SrSe (strontium selenide) (space group Fm-3m, #225), neutral missing Se atom, Se-rich limit by ML-r2SCAN+rVV10 → formation energy before geometry optimization 5.2 eV